crystal  space group  theory  remark  top zone-centre optical mode [cm⁻¹]
hexagonal BiYO3  P63, no. 173  ML-DFT (r2SCAN)  without LO-TO splitting  626